Within ML-r²SCAN+rVV10, the NbN (100)/single-layer α-In$_{2}$Se$_{3}$ (octahedral In down) junction is found to have a work of adhesion W$_{adh}$ for rigid separation of 1.88 J m⁻². orthorhombic ordered ZnTe$_{0.75}$S$_{0.25}$ (No. 36) was studied in ML-HSE06, where its predicted bandgap energy equals 2.21 eV.